{"compound": "Sn7Mg7GeAs8P8", "space_group": "P-1, triclinic", "method": "ML-r²SCAN shifted to the HSE06 gap", "onset of direct absorption at 10 per μm [eV]": 2.23}
{"compound": "Np3InK4O12", "space_group": "P4/mnc, tetragonal", "method": "ML-r²SCAN shifted to the HSE06 gap", "onset of direct absorption at 10 per μm [eV]": 3.87}
{"compound": "NiFe2MnKO4", "space_group": "Pm, monoclinic", "method": "ML-r²SCAN+U shifted to the HSE06 gap", "onset of direct absorption at 10 per μm [eV]": 2.49}
{"compound": "AuMnRbS2", "space_group": "Cmme, orthorhombic", "method": "ML-r²SCAN+rVV10 shifted to the HSE06 gap", "onset of direct absorption at 10 per μm [eV]": 3.01}